Properties predicted by machine learning for possibly hypothetical materials (not calculations)

crystal; symmetry; case; method; remark; result
W9SeO30; Pmma; -; ML-GW (G0W0 from r²SCAN); -; estimated band-gap energy 2.10 eV
FrBF4; Pnma; missing fluorine atom (v_F), in the growth that favours it most; ML-r²SCAN with HSE06 band edges; further charges may be stable; energy of defect formation with the Fermi level at the gap centre -0.19 eV
SnO2; P42/mnm; Cl on O's site; ML-DD-RSH-CAM; further charges may be stable; (0/+) donor level above the valence band 4.02 eV
KHI2; Pnnm; -; ML-r²SCAN+rVV10; -; conduction-band effective mass 0.54 m_e
InNbO4(010) [P2/c]/Cs2PtC2(10-10) [P-3m1]; -; -; ML-r²SCAN+rVV10 with HSE06 band edges; -; valence band offset of InNbO4 with respect to Cs2PtC2 -4.16 eV
Sr3Y2O5Br2; I4/mmm; -; ML-HSE06 hybrid DFT; -; estimated band-gap energy 5.09 eV
K2TiSi3O9; R3; (0001)-oriented surface, from the bulk band edges; ML-HSE06 hybrid DFT; -; E_vac − E_VBM 5.87 eV
Zr3Ta gate electrode on a-HfSiO4; -; -; ML-r2SCAN meta-GGA; a learned potential made the glass; unrelaxed work of adhesion 2.86 J m-2
Ca3Zn2Cd4S9; Cc; (13-3)-oriented surface; ML-r²SCAN+rVV10; -; surface energy σ 0.63 J m-2
La2InCu3Zn4; P4/mnc; -; ML-r2SCAN meta-GGA; -; plasma energy 4.30 eV
ZnP2O6 (zinc metaphosphate); P212121; -; ML-r2SCAN meta-GGA; -; hole eff. mass 9.1 m_e
Lu2Mg3Ti2Al3In2; I-4m2; (100)-oriented surface; an ML model of the study of adsorption in HSE06+D4 (starting from r²SCAN's structures); -; E_ads of OH (HSE06+D4) -2.40 eV
ZnZrO3; Pnma; (001) surface; ML-r2SCAN meta-GGA; -; E_vac − E_VBM 6.59 eV
Ba4TiP4; P42/nmc; -; ML-r2SCAN meta-GGA; without LO-TO splitting; ω_max(Γ) 393 1/cm
amorphous SiO2/HfO2 gate stack with 75% Pm–25% Li oxide dipole layer; -; -; ML-r2SCAN meta-GGA; "a learned potential made the glass; this method failed a lab check; the HfO2 is largely crystalline"; threshold voltage shift ΔV_th -0.675 V
GeS; Pnma; Sb on Ge's site; ML-HSE06 hybrid DFT; further charges may be stable; (0/+) donor level above the valence band 1.42 eV
Ni2Co3Pt7; Fmmm; -; ML-r2SCAN meta-GGA; -; enthalpy of formation -0.13 eV/atom
Sr2TaN3; Cmce; Sr–Ta antisite pair, charge: 0; ML-r2SCAN meta-GGA; -; energy required to interchange two atoms on nearby lattice sites 4.38 eV
Sr2Cu3GaSi4; P-4m2; -; ML-r2SCAN meta-GGA; -; rigidity modulus 51 GPa
MnGa2NbO6; C2/c; (11-1)-oriented surface, from the bulk band edges; ML-HSE06 hybrid DFT; -; E_vac − E_VBM 5.70 eV
CoRhSe3; Pna21; (010) surface; ML-r2SCAN meta-GGA; -; surface energy σ 0.76 J m-2
PbCO3 (lead(II) carbonate); Pnma; substitutional vanadium impurity at the oxygen site; ML-HSE06 hybrid DFT; further charges may be stable; (0/+) donor level above the valence band 2.70 eV
amorphous Sc0.7Zn0.3O1.35 on monolayer MoSe2; -; -; ML-r²SCAN with hybrid band edges; "a learned potential made the glass; this method failed a lab check"; conduction band discontinuity (Sc0.7Zn0.3O1.35 relative to MoSe2) 2.07 eV
Zr2CH2; P-3m1; -; ML-r2SCAN meta-GGA; -; bulk resistivity at room temperature 10.5 micro-ohm cm